trigonal Dy$_{2}$CdSn$_{2}$Sb$_{2}$O$_{13}$ (P312, trigonal) was studied in ML-r2SCAN (remark: 4f levels left out), where its estimated band-gap energy equals 3.07 eV.
Within ML-r²SCAN+U, triclinic TlCu$_{3}$Sn$_{3}$Ga(P$_{2}$O$_{7}$)$_{4}$ (P1, triclinic) is found to have an estimated band-gap energy of 1.00 eV.